Properties predicted by machine learning

Sr2LuNbO6 (R-3) | ML-r2SCAN | valence band DOS mass 6.7 m₀
tetragonal Ir₇Tc₁₆CoSc₈ (I4/mcm, tetragonal) | ML-r2SCAN | modulus of the electron spin polarization P(EF) 1.1 %